Estimated by a model fitted to DFT

monoclinic ZrO2, nearest-neighbour configuration of Li at an interstitial site and the Si_Zr substitutional defect by ML-HSE06 (remark: shallow levels aren't counted) => (+1/-1) level measured from the valence band maximum 4.55 eV
α-Al2O3 in R-3c, Ga_Al-P_Al complex by estimated HSE06 (remark: shallow levels aren't counted) => transition level below conduction band (-4/-6) 0.11 eV
HfSiO4 in I41/amd, C on the O site next to Sn on the Si site by estimated HSE06 => E_B (neutral) 0.96 eV
C in Fd-3m, interstitial Be next to interstitial Co by estimated HSE06 (remark: shallow levels aren't counted) => (+2/+1) level measured from the valence band maximum 1.57 eV
InP in F-43m, Pt on interstitial sites in charge state +2, zinc-blende by surrogate r2SCAN => migration barrier 1.07 eV
beta-Si3N4, first-neighbour pair formed by substitutional Cd on the Si site and Ge occupying one Si site by surrogate HSE06 (remark: shallow levels aren't counted) => E(-2/-4) − E_VBM 5.41 eV
In0.5Ga0.5As, with In and Ga in alternate (001) planes (the real alloy is mostly random), P on In's site next to a vacancy of Ga by estimated HSE06 => complex binding energy with E_F at mid-gap 1.28 eV
wurtzite GaN in P63mc, first-neighbour pair formed by the Hf_Ga substitutional defect and C substituting for Ga by estimated HSE06 => binding energy with pair and constituents neutral 0.73 eV